Approximate values from a learned model for known or invented materials (not first-principles results)

Calculations on NbO(PO₄) [#19] with ML-r2SCAN meta-GGA yield an estimated bandgap of 3.3 eV.